Surrogate-model predictions

We ran surrogate DFT-HSE06 on an As–Ge defect pair (As_Zr–Ge_Zr) in monoclinic zirconia and found that its binding energy (positive if they attract) (As_Zr(-1) + Ge_Zr(-2) → As_Zr–Ge_Zr(-3)) is 0.04 eV.
When interstitial H next to interstitial N in ceria (CeO2) [Fm-3m] is calculated with estimated DFT-HSE06, the binding energy (positive if they attract) (H_i(+1) + N_i(+2) → H_i–N_i(+3)) is 0.12 eV.